Properties predicted by machine learning:

ML-r²SCAN+rVV10 predicts that monoclinic Na6Al2GaMo3Se12 [Cm, monoclinic] has a characteristic Debye temperature Θ of 254 K.